SnIn5S8 (F-43m) was studied in ML-r²SCAN+rVV10, where its plasma frequency equals 2.37 eV. Within ML-r2SCAN, Mg2Co2Si (P4/mbm) is found to have a plasma frequency of 2.46 eV. Ga₆ZrGe (Pm-3) was studied in ML-r2SCAN, where its plasma frequency equals 6.24 eV. Zr₄VSe₈ (C2/m) was studied in ML-r2SCAN, where its plasma frequency equals 2.15 eV. Within ML-r2SCAN, La₁₂GaCu₆ (Im-3) is found to have a plasma frequency of 1.89 eV. Ta16CuS4 (P4/mbm) was studied in ML-r²SCAN+rVV10, where its plasma frequency equals 2.41 eV. Within ML-r2SCAN, BaLa4Au5 (P4/mmm) is found to have a plasma frequency of 4.36 eV. CuZnGa (F-43m) was studied in ML-r2SCAN, where its plasma frequency equals 9.50 eV. TaSi₂Ge₂ (R-3m) was studied in ML-r2SCAN, where its plasma frequency equals 4.50 eV. Be₂TiNbC₄ (Imm2) was studied in ML-r2SCAN, where its plasma frequency equals 4.80 eV. Sc₆Cu₂Li (Immm) was studied in ML-r2SCAN, where its plasma frequency equals 1.56 eV. Within ML-r²SCAN+rVV10, Pd₂C (R-3m) is found to have a plasma frequency of 5.48 eV. Within ML-r2SCAN, GdThCo₈Ga₂ (Pmm2) is found to have a plasma frequency of 2.67 eV. Within ML-r2SCAN, Zr3V2Pd6 (Pmmn) is found to have a plasma frequency of 2.20 eV. Within ML-r2SCAN, Sc5MgY6 (Immm) is found to have a plasma frequency of 1.99 eV. Y3Bi4Ge4 (Immm) was studied in ML-r2SCAN, where its plasma frequency equals 4.05 eV. Within ML-r2SCAN, V10SbP (P-6m2) is found to have a plasma frequency of 2.47 eV. La₃Li₂Zn₂P₄ (P-3m1) was studied in ML-r2SCAN, where its plasma frequency equals 3.00 eV. PdPtZnGa (Pmmm) was studied in ML-r2SCAN, where its plasma frequency equals 7.10 eV. Within ML-r2SCAN, BaSr5Au3 (P2/m) is found to have a plasma frequency of 2.07 eV. Al5In2Ga2S (Cm) was studied in ML-r²SCAN+rVV10, where its plasma frequency equals 5.25 eV. Within ML-r2SCAN, Ti₃PtTe (Imma) is found to have a plasma frequency of 2.07 eV. YMnNiGe₂ (I-4m2) was studied in ML-r2SCAN, where its plasma frequency equals 3.30 eV. Within ML-r2SCAN, La₂In₃NiPd (C2/m) is found to have a plasma frequency of 3.11 eV. Ba₅SrVGe₃Ru₄ (P3m1) was studied in ML-r2SCAN, where its plasma frequency equals 2.06 eV. Within ML-r2SCAN, MnCo₃Os₁₂Pt₄ (P4/mmm) is found to have a plasma frequency of 4.37 eV. MoFe₆Sn₄ (I4/mmm) was studied in ML-r2SCAN, where its plasma frequency equals 2.86 eV. Within ML-r²SCAN+rVV10, Mg24CuAg7Sb24 (Pmn21) is found to have a plasma frequency of 1.50 eV. Within ML-r2SCAN, W₃Be₄B₄ (Immm) is found to have a plasma frequency of 4.38 eV. Within ML-r2SCAN, Nb2CoGe (P21/m) is found to have a plasma frequency of 2.54 eV. Within ML-r2SCAN, AlInGa6Pd8Au4 (Amm2) is found to have a plasma frequency of 5.13 eV. HoAg₆Ga₆ (Immm) was studied in ML-r2SCAN, where its plasma frequency equals 4.93 eV.